Compound  Symmetry  Case  Theory  Remark  Result
(0001)-oriented Y3CuO5 surface  R-3  -  ML-r2SCAN  -  ionization potential (IP) 4.78 eV
amorphous Zr71Lu23Si6 oxide  -  -  ML-r²SCAN+rVV10  a learned potential made the glass  E_form -3.66 eV/atom
amorphous LaZnO3 on Si  -  -  ML-r²SCAN with hybrid band edges  a learned potential made the glass; this method failed a lab check  conduction band offset (LaZnO3 relative to Si) 0.90 eV
Sc5MnIr4  P4/mmm  -  ML-r2SCAN  -  ΔEf -0.90 eV/atom
SnHg3GeAs4P2  P43  Al on As's site  ML-HSE06  further charges may be stable  acceptor level (0/−1) above Ev 0.29 eV
ScSnSbO6  P42nm  palladium atom occupying a scandium lattice site  an ML model of the study of a defect (r²SCAN, against HSE06's band edges, with one trapped carrier's self-interaction removed)  further charges may be stable  formation energy of the defect with the Fermi level at mid-gap, under growth conditions that favour it 0.73 eV
amorphous Ag51Mg49 oxide  -  -  ML-r²SCAN+rVV10  a learned potential made the glass  Young's modulus 87 GPa
cubic PbS (100)/cuprite Cu2O (110)  -  -  ML-r²SCAN+rVV10  this method failed a lab check  interface separation energy 1.24 J m-2
LaSc0.75Y0.25O3/KTaO3 on Sr0.5Pb0.5SnO3(001)  -  -  an ML model of a dielectric-dependent hybrid with spin–orbit coupling  this method failed a lab check  conduction band offset (KTaO3 relative to LaSc0.75Y0.25O3) -2.63 eV
amorphous Hf0.6Nd0.4O1.8/Ga2AsSb insulator-semiconductor interface  -  -  ML-r²SCAN with hybrid band edges  a learned potential made the glass; this method failed a lab check; 4f levels left out  conduction band offset (Hf0.6Nd0.4O1.8 relative to Ga2AsSb) 2.53 eV
Cs2BaI4  R-3  -  ML-HSE06  -  estimated band gap 4.81 eV
KBiSe2  P63/mmc  -  ML-r²SCAN+rVV10  -  electron band mass 0.240 m₀
Ba2Y(CO3)2F3  Pbcn  nitrogen atom occupying an oxygen lattice site  ML-HSE06  further charges may be stable  acceptor level (0/−1) above Ev 3.13 eV
MgB12C2  Pm  -  ML-HSE06  -  estimated band gap 2.54 eV
AgTi15Mo24  R3  neutral Mo vacancy, Mo-rich  ML-r2SCAN  -  formation energy 2.41 eV
Si2ON2  Cmc21  interstitial H  an ML model of the study of a defect (r²SCAN, against HSE06's band edges)  further charges may be stable  formation energy of the defect with the Fermi level at mid-gap, under growth conditions that favour it 2.11 eV